Approximate values from a learned model for real and hypothetical materials (not first-principles results)

With ML-r²SCAN, we obtain for the (101̄0) face of hexagonal Ti₁₀Al₃Sb₃ (P6̄2m) a surface energy of 1.66 J/m2.